Approximate values from a learned model for materials that may not exist:

Compound, Space group, System, Functional, Remark, Result
Cd₇IrNSr₂₀, Imma, "migration of the strontium interstitial, path: the easiest", ML-r2SCAN+rVV10 on a learned potential's paths, -, activation energy for migration 0.26 eV
Na3La3MgIr3O14, P1, -, ML-r2SCAN meta-GGA, -, bulk modulus B 125 GPa
"a-Si–B–Ba–O–N (23.6 at.% Si, 9.7 at.% B, 5.4 at.% Ba, 49.7 at.% O and 11.6 at.% N)", -, -, ML-r2SCAN+rVV10, a learned potential made the glass, density 2.89 g/cm3
"β-(Al₀.₂₅Ga₀.₇₅)₂O₃/β-Al₁.₂₅In₀.₅Ga₀.₂₅O₃ heterostructure, strained to β-Al₀.₂₅Ga₁.₇₅O₃ (010)", -, -, an ML model of a dielectric-dependent hybrid with spin–orbit coupling, this method failed a lab check, conduction band lineup (β-Al₁.₂₅In₀.₅Ga₀.₂₅O₃ measured from β-Al₀.₅Ga₁.₅O₃) -0.13 eV
Mo₇Pt₂RhTi₃V₁₈, I4mm, -, ML-r2SCAN meta-GGA, -, modulus of elasticity in shear 80 GPa
"a-Al–Ti–Nb–O (22.3 at.% Al, 11.7 at.% Ti, 2.6 at.% Nb and 63.4 at.% O)", -, -, ML-r2SCAN with HSE06's shift, a learned potential made the glass; this method failed a lab check, estimated Tauc bandgap E_g 4.26 eV
"AlAsP (P fraction 0.125)/In₀.₅Ga₀.₅As₀.₁₂₅P₀.₈₇₅ heterostructure, strained to GaAs (001)", -, -, ML-HSE06 with spin–orbit coupling, this method failed a lab check, conduction band lineup (In₀.₅Ga₀.₅As₀.₁₂₅P₀.₈₇₅ measured from AlAs₀.₈₇₅P₀.₁₂₅) 0.03 eV
2L-NiS₃, -, -, ML-r2SCAN+rVV10, this method failed a lab check, ideal work of separation 0.402 J/m2
Ge₆Pt₆Y, P6/mmm, "neutral missing yttrium atom, at the Y-rich extreme", ML-r2SCAN meta-GGA, -, ΔE_f 2.91 eV
Ag₂In₂SSe₃, C2, indium-on-silver antisite defect, ML-HSE06 hybrid DFT, further charges may be stable, charge-state transition level (+/0) referenced to the VBM 1.12 eV
AlK₃O₈P₂, P3̄, -, ML-r2SCAN meta-GGA, -, m_e* 0.52 m0
"a-Si–Y–Al–Ti–O–N (25.4 at.% Si, 4.2 at.% Y, 4.2 at.% Al, 1.4 at.% Ti, 61.5 at.% O and 3.2 at.% N)", -, -, ML-HSE06 hybrid DFT, a learned potential made the glass, estimated band gap E_g including band-tail states 4.46 eV